trigonal Mg$_2$ZnS$_3$ (P3m1, #156) by ML-HSE06 => electronic dielectric constant 4.20